Approximate values from a learned model for possibly hypothetical materials:

At the ML-DFT-r2SCAN level, the a-SiO2/a-HfO2 heterostructure with a ternary oxide interlayer of 50 cation% Tm and 50 cation% Pr (remark: a learned potential made the glass; this method failed a lab check; the HfO2 is largely crystalline) shows a change in threshold voltage of -0.440 V.
According to ML-DFT-r2SCAN, an amorphous SiO2–HfO2 dielectric stack whose niobium oxide interlayer contains 3.6×10¹⁴ cations per square centimetre (remark: a learned potential made the glass; this method failed a lab check; the HfO2 is largely crystalline) has a change in threshold voltage of -0.238 V.
According to ML-DFT-r2SCAN, the a-SiO2/a-HfO2 heterostructure with a ternary oxide interlayer of 50 cation% Ca and 50 cation% U (remark: a learned potential made the glass; this method failed a lab check; the HfO2 is largely crystalline) has a change in threshold voltage of -0.382 V.
At the ML-DFT-r2SCAN level, the a-SiO2/a-HfO2 heterostructure with a ternary oxide interlayer of 75 cation% Li and 25 cation% Sc (remark: a learned potential made the glass; this method failed a lab check; the HfO2 is largely crystalline) shows a change in threshold voltage of -0.715 V.
According to ML-DFT-r2SCAN, the a-SiO2/a-HfO2 heterostructure with a ternary oxide interlayer of 75 cation% P and 25 cation% Ag (remark: a learned potential made the glass; this method failed a lab check; the HfO2 is largely crystalline) has a change in threshold voltage of -0.787 V.
According to ML-DFT-r2SCAN, the a-SiO2/a-HfO2 heterostructure with a ternary oxide interlayer of 50 cation% Tc and 50 cation% Nb (remark: a learned potential made the glass; this method failed a lab check; the HfO2 is largely crystalline) has a change in threshold voltage of -0.236 V.
According to ML-DFT-r2SCAN, the a-SiO2/a-HfO2 heterostructure with a ternary oxide interlayer of 50 cation% Ba and 50 cation% Zr (remark: a learned potential made the glass; this method failed a lab check; the HfO2 is largely crystalline) has a change in threshold voltage of -0.860 V.
At the ML-DFT-r2SCAN level, an amorphous SiO2–HfO2 dielectric stack whose neodymium oxide interlayer contains 3.6×10¹⁴ cations per square centimetre (remark: a learned potential made the glass; this method failed a lab check; the HfO2 is largely crystalline) shows a change in threshold voltage of -0.574 V.
According to ML-DFT-r2SCAN, amorphous SiO2/HfO2 with an oxide layer of 75% In and 25% Ti (remark: a learned potential made the glass; this method failed a lab check; the HfO2 is largely crystalline) has a change in threshold voltage of -0.111 V.
According to ML-DFT-r2SCAN, an amorphous SiO2–HfO2 dielectric stack whose aluminum oxide interlayer contains 3.6×10¹⁴ cations per square centimetre (remark: a learned potential made the glass; this method failed a lab check; the HfO2 is largely crystalline) has a change in threshold voltage of 0.200 V.
At the ML-DFT-r2SCAN level, the a-SiO2/a-HfO2 heterostructure with a ternary oxide interlayer of 75 cation% La and 25 cation% Yb (remark: a learned potential made the glass; this method failed a lab check; the HfO2 is largely crystalline) shows a change in threshold voltage of -0.557 V.
According to ML-DFT-r2SCAN, amorphous SiO2/HfO2 with an oxide layer of 50% Gd and 50% Ho (remark: a learned potential made the glass; this method failed a lab check; the HfO2 is largely crystalline) has a change in threshold voltage of -0.389 V.
At the ML-DFT-r2SCAN level, amorphous SiO2/HfO2 with an oxide layer of 50% B and 50% P (remark: a learned potential made the glass; this method failed a lab check; the HfO2 is largely crystalline) shows a change in threshold voltage of -0.355 V.
At the ML-DFT-r2SCAN level, the a-SiO2/a-HfO2 heterostructure with a ternary oxide interlayer of 50 cation% Lu and 50 cation% Ho (remark: a learned potential made the glass; this method failed a lab check; the HfO2 is largely crystalline) shows a change in threshold voltage of -0.285 V.
At the ML-DFT-r2SCAN level, the a-SiO2/a-HfO2 heterostructure with a ternary oxide interlayer of 50 cation% Nd and 50 cation% Ta (remark: a learned potential made the glass; this method failed a lab check; the HfO2 is largely crystalline) shows a change in threshold voltage of -0.300 V.
According to ML-DFT-r2SCAN, the a-SiO2/a-HfO2 heterostructure with a ternary oxide interlayer of 75 cation% V and 25 cation% Al (remark: a learned potential made the glass; this method failed a lab check; the HfO2 is largely crystalline) has a change in threshold voltage of -0.069 V.
According to ML-DFT-r2SCAN, the a-SiO2/a-HfO2 heterostructure with a ternary oxide interlayer of 50 cation% Cs and 50 cation% P (remark: a learned potential made the glass; this method failed a lab check; the HfO2 is largely crystalline) has a change in threshold voltage of -1.283 V.
According to ML-DFT-r2SCAN, amorphous SiO2/HfO2 with an oxide layer of 75% B and 25% Ag (remark: a learned potential made the glass; this method failed a lab check; the HfO2 is largely crystalline) has a change in threshold voltage of -0.624 V.
At the ML-DFT-r2SCAN level, the a-SiO2/a-HfO2 heterostructure with a ternary oxide interlayer of 50 cation% Lu and 50 cation% Nd (remark: a learned potential made the glass; this method failed a lab check; the HfO2 is largely crystalline) shows a change in threshold voltage of -0.416 V.
At the ML-DFT-r2SCAN level, the a-SiO2/a-HfO2 heterostructure with a ternary oxide interlayer of 50 cation% Y and 50 cation% Yb (remark: a learned potential made the glass; this method failed a lab check; the HfO2 is largely crystalline) shows a change in threshold voltage of -0.331 V.
According to ML-DFT-r2SCAN, the a-SiO2/a-HfO2 heterostructure with a ternary oxide interlayer of 75 cation% Pm and 25 cation% Ta (remark: a learned potential made the glass; this method failed a lab check; the HfO2 is largely crystalline) has a change in threshold voltage of -0.401 V.
According to ML-DFT-r2SCAN, the a-SiO2/a-HfO2 heterostructure with a ternary oxide interlayer of 75 cation% Ti and 25 cation% Ag (remark: a learned potential made the glass; this method failed a lab check; the HfO2 is largely crystalline) has a change in threshold voltage of -0.377 V.
At the ML-DFT-r2SCAN level, the a-SiO2/a-HfO2 heterostructure with a ternary oxide interlayer of 50 cation% Al and 50 cation% Tm (remark: a learned potential made the glass; this method failed a lab check; the HfO2 is largely crystalline) shows a change in threshold voltage of -0.090 V.
According to ML-DFT-r2SCAN, the a-SiO2/a-HfO2 heterostructure with a ternary oxide interlayer of 75 cation% Tl and 25 cation% Pa (remark: a learned potential made the glass; this method failed a lab check; the HfO2 is largely crystalline) has a change in threshold voltage of -0.907 V.